A fitted model's guesses for possibly hypothetical materials (not first-principles results).

Calculations on Sr<sub>2</sub>Co<sub>2</sub>Bi (space group Cmmm) with ML-r2SCAN+rVV10 yield an intraband plasma frequency of 3.03 eV. Calculations on Sr<sub>2</sub>YMnO<sub>5</sub> (space group P4/nmm) with ML-r2SCAN+U yield an effective mass of electrons of 1.03 m₀. With ML-r2SCAN+rVV10, we obtain for C9H10NO9Tb (space group P-1) an effective mass (holes) of 11.5 m₀. With ML-r2SCAN meta-GGA, we obtain for Zr<sub>2</sub>Zn<sub>4</sub>In<sub>4</sub>Cu<sub>7</sub>Ag (space group I422) an E<sub>f</sub> of -0.15 eV/atom. With ML-r2SCAN meta-GGA, we obtain for Mn<sub>2</sub>HfIr (space group Immm) a bulk modulus B of 148 GPa. With ML-HSE06+SOC, we obtain for Zn0.6875Cd0.3125Se/Hg0.125Zn0.875Se on Zn0.875Cd0.125Se(001) (remark: this method failed a lab check) a band offset CBM(Hg<sub>0.125</sub>Zn<sub>0.875</sub>Se) − CBM(Zn<sub>0.6875</sub>Cd<sub>0.3125</sub>Se) of 0.00 eV. Calculations on Na<sub>6</sub>TeO<sub>6</sub> (space group R-3) with ML-r2SCAN meta-GGA yield an effective mass (holes) of 16.5 m₀. Calculations on the 1L SnSe/NiSi<sub>2</sub>(111) interface with ML-r2SCAN+rVV10 yield an unrelaxed interfacial cleavage energy of 0.98 J m-2.